Crystal; Space group; Case; Method; Remark; (0/-) level's depth below the conduction band minimum [eV]
tetragonal AgBaPoF; P4/nmm, no. 129; point defect N_Po; ML-DFT-HSE06; further charges may be stable; 1.11
monoclinic Sn2Hf3Sr3GeSe5S10; P21/m, no. 11; point defect Al_Hf; ML-r2SCAN+rVV10 with HSE06 band edges; further charges may be stable; 1.30
orthorhombic Nb4NaBr11; Pmma, no. 51; point defect Se_Br; ML-r2SCAN+rVV10 with HSE06 band edges; further charges may be stable; 0.28
C6H8AuN3; C2/m; H vacancy; ML-DFT-HSE06; further charges may be stable; 0.68
orthorhombic BeSiAsP; I212121, no. 24; point defect Mg_Be; ML-r2SCAN with HSE06 band edges; further charges may be stable; 0.01
CuScS2; P3m1; Pd on Sc's site; ML-r2SCAN with HSE06 band edges; further charges may be stable; 1.39
monoclinic Zn2MgGeP10; P21, no. 4; point defect Va_P; ML-DD-RSH-CAM; further charges may be stable; 0.85
triclinic MgAs2S2O4; P1, no. 1; point defect Va_As; ML-r2SCAN with HSE06 band edges; further charges may be stable; 2.15
tetragonal MoBaO4; I41/a, no. 88; point defect H_i; ML-DFT-HSE06; further charges may be stable; 0.69
cubic GaN; Fm-3m, no. 225; point defect Mg_Ga; ML-DD-RSH-CAM; further charges may be stable; 2.25
orthorhombic Al2Sr5Sb6; Pnma, no. 62; point defect Sn_Sb; ML-r2SCAN+rVV10 with HSE06 band edges; further charges may be stable; 0.95
cubic ordered InAs0.25P0.75; P-43m, no. 215; point defect S_P; ML-DFT-HSE06; further charges may be stable; 0.01
trigonal BiAsO4; P3121, no. 152; point defect Bi_i; ML-DFT-HSE06; further charges may be stable; 1.53
triclinic MgNbSiAg3Se3S4; P-1, no. 2; point defect N_S; ML-r2SCAN+rVV10 with HSE06 band edges; further charges may be stable; 1.46
Sc4Zr3O12; P1; N on O's site; ML-DFT-HSE06; further charges may be stable; 3.79
Ag8GeS6; Pna21; Fe on Ge's site; ML-DFT-HSE06; further charges may be stable; 1.19